{"formula": "Ti5Nb5P6", "sg": "Amm2", "case": "(113) surface", "xc": "ML-DFT-r2SCAN", "work function Φ [eV]": 3.99}